Estimates for ideal, clean interfaces

orthorhombic SrRuO3(010) deposited on cubic Yb(100) by ML-predicted r2SCAN+rVV10 => work of separation 4.49 J/m²
cubic CeO2(111) deposited on wurtz-kesterite Ag2ZnSiS4(010) by ML-predicted r2SCAN+rVV10 => work of separation 0.77 J/m²
M-LiTa3O8(110) deposited on xenotime TbPO4(110) by ML-predicted r2SCAN+rVV10 => work of separation 0.71 J/m²
tetragonal Zr2Si(101) deposited on orthorhombic NiGe(101) by ML-predicted r2SCAN+rVV10 => work of separation 3.35 J/m²
tetragonal ZrS(001) deposited on cubic NiAl(110) by ML-predicted r2SCAN+rVV10 => work of separation 0.97 J/m²
tetragonal Ba2SnO4(001) deposited on orthorhombic KAuO2(010) by ML-predicted r2SCAN+rVV10 => work of separation 0.35 J/m²
fcc Pt(111) deposited on vacancy-ordered double perovskite Cs2ZrCl6(110) by ML-predicted r2SCAN+rVV10 (remark: this method failed a lab check: work of separation) => work of separation 0.43 J/m²
fcc Cu(100) deposited on fluorite-type PtIn2(110) by ML-predicted r2SCAN+rVV10 => work of separation 2.58 J/m²